Learned estimates of DFT results for possibly hypothetical materials (not first-principles results).

According to ML-r2SCAN, FeGaBaO$_4$ [C2] has a magnitude of the piezoelectric charge constant under hydrostatic pressure of 8.88 pC/N.
At the ML-r2SCAN+rVV10 shifted to the HSE06 gap level, GdS$_2$H$_2$Cl [P2$_1$/m] shows an absorption coefficient at 589 nm from direct transitions of 0.0 per μm.
At the ML-r2SCAN level, Ti$_3$Y$_4$O$_{12}$ [P1] shows a band gap pressure coefficient of 1 meV/GPa.
At the ML-r2SCAN+rVV10 with HSE06 band edges level, Fm-3m Rh(111) on P42/mnm MgH2(110) (remark: this method failed a lab check) shows an E$_F$ − E$_v$ at the interface of 3.23 eV.